Machine-learning estimates, not calculations

With ML-HSE06, we obtain for interstitial H adjacent to a substitutional Mo dopant in diamond-cubic germanium (remark: shallow levels aren't counted) a (+/−) CTL above the VBM of 0.66 eV.

Calculations on a F atom occupying a C lattice site adjacent to a B atom occupying a Si lattice site in 4H-carborundum (P63mc, no. 186) with ML-predicted HSE06 (remark: shallow levels aren't counted) yield a (2+/+) CTL above the VBM of 1.81 eV.

Calculations on the Al vacancy adjacent to a Sr atom occupying an Al lattice site in wurtzite aluminium nitride with ML-predicted HSE06 (remark: shallow levels aren't counted) yield a (2+/+) CTL above the VBM of 0.71 eV.

Calculations on interstitial F adjacent to a Zn antisite on the S site in zinc-blende ZnS (F-43m, no. 216) with estimated HSE06 (remark: shallow levels aren't counted) yield a (3+/+) CTL above the VBM of 0.68 eV.